Rough figures, taken from calculations and perturbed at random.

For a F<sub>O</sub>-C<sub>O</sub> pair in HfZrO<sub>4</sub> (Pc, monoclinic, chemically ordered alloy), we find the approximate r2SCAN meta-GGA lowest energy found at a separation of 3.66 Å relative to the nearest-neighbor pair (charge state -1) to be about 0.2 eV.
Evaluating the lowest energy found at a separation of 3.84 Å relative to the nearest-neighbor pair (charge state -1) for N on O's site next to Sn on Hf's site in monoclinic HfO2 (P21/c) with approximate r2SCAN meta-GGA gives 0.04 eV.
The lowest energy found at a separation of 3.61 Å relative to the nearest-neighbor pair (charge state 0) obtained with approximate r2SCAN meta-GGA for a Ga<sub>Sn</sub>-F<sub>O</sub> pair in rutile SnO<sub>2</sub> (P4<sub>2</sub>/mnm, tetragonal) is 0.3 eV.
When a Ge<sub>C</sub>-As<sub>C</sub> pair in cubic diamond (C) is treated with approximate r2SCAN meta-GGA, the lowest energy found at a separation of 2.95 Å relative to the nearest-neighbor pair (charge state +1) is -2.6 eV.
Question: For Ca on Al's site next to F on O's site in α-Al2O3 (R-3c), what is the lowest energy found at a separation of 3.56 Å relative to the nearest-neighbor pair (charge state 0) in approximate r2SCAN meta-GGA? Answer: 0.66 eV.
The lowest energy found at a separation of 3.22 Å relative to the nearest-neighbor pair (charge state 0) obtained with approximate r2SCAN meta-GGA for a Cl<sub>O</sub>-Ca<sub>Al</sub> pair in α-Al<sub>2</sub>O<sub>3</sub> (R-3c, rhombohedral) is 0.70 eV.
In the case of a Sn<sub>C</sub>-Sn<sub>C</sub> pair in cubic diamond (C) (remark: Sn_C–Sn_C(0) may not be converged), the lowest energy found at a separation of 2.52 Å relative to the nearest-neighbor pair (charge state 0) from approximate r2SCAN meta-GGA is about -4.62 eV.
According to approximate r2SCAN meta-GGA, the lowest energy found at a separation of 4.0 Å relative to the nearest-neighbor pair (charge state -1) for a V<sub>Y</sub>-V<sub>O</sub> pair in cubic Y<sub>2</sub>O<sub>3</sub> (Ia-3, cubic) equals 1.6 eV.
The approximate r2SCAN meta-GGA functional places the lowest energy found at a separation of 5.01 Å relative to the nearest-neighbor pair (charge state 0) for a S<sub>As</sub>-Be<sub>Ga</sub> pair in CuAu-type InGaAs<sub>2</sub> (chemically ordered alloy) at 0.20 eV.
The approximate r2SCAN meta-GGA value of the lowest energy found at a separation of 5.28 Å relative to the nearest-neighbor pair (charge state -2) for a Ta<sub>W</sub>-P<sub>Se</sub> pair in 2H-WSe<sub>2</sub> (P6<sub>3</sub>/mmc, hexagonal) is -0.3 eV.
System: a Ti<sub>Hf</sub>-C<sub>O</sub> pair in HfZrO<sub>4</sub> (Pc, monoclinic, chemically ordered alloy); functional: approximate r2SCAN meta-GGA; lowest energy found at a separation of 4.43 Å relative to the nearest-neighbor pair (charge state -2): about 0.70 eV.
